At the ML-r2SCAN+rVV10 level, Sc2Te7Pd3Au2 in Cmcm shows an E$_{form}$ of -0.61 eV/atom. According to ML-HSE06, amorphous Ga–Ge–Se (62 at.% Ga, 26 at.% Ge and 12 at.% Se) (remark: a learned potential made the glass) has an estimated E$_{gap}$ (excl. tail states) of 1.78 eV. At the ML-r2SCAN+U level, MoCuO$_3$ in No. 148 (remark: without LO-TO splitting) shows a highest phonon wavenumber at q = 0 (without LO–TO splitting) of 701 1/cm. At the ML-r2SCAN with hybrid band edges level, amorphous Fe0.8W0.2O1.6 on GaN (remark: a learned potential made the glass; this method failed a lab check) shows a conduction band offset E$_c$(Fe$_{0.8}$W$_{0.2}$O$_{1.6}$) − E$_c$(GaN) of 1.10 eV. At the ML-r2SCAN+rVV10 level, CaBe$_2$As$_2$ (01$\bar{1}$1) in No. 164 shows an ionization potential of 3.92 eV. At the ML-r2SCAN+rVV10 level, double-layer Au$_2$S (remark: this method failed a lab check) shows a work of adhesion of 0.357 J m-2. At the ML-r2SCAN+rVV10 with HSE06 band edges level, Fe on Li's site in LiFeTe2 in Pc (in the growth that favours it most) (remark: further charges may be stable) shows a defect formation energy E^f for a mid-gap Fermi level of 0.51 eV. At the ML-r2SCAN level, LiLuSi in No. 186 shows an elastic shear modulus of 57 GPa. According to ML-r2SCAN, Ba2AgAtO6 in R-3 has an elastic shear modulus of 27.2 GPa. At the ML-r2SCAN level, Er$_3$Hf$_{21}$Ge$_4$ in No. 139 shows an electrical resistivity at 300 K of 133 micro-ohm cm. At the ML-GW (G₀W₀@HSE06) level, Ag2HgSnSeS3 in Cm shows an estimated E$_g$ of 0.95 eV. According to ML-r2SCAN, amorphous Ge43Si12Se45 (remark: a learned potential made the glass) has a DC dielectric constant of 16.3.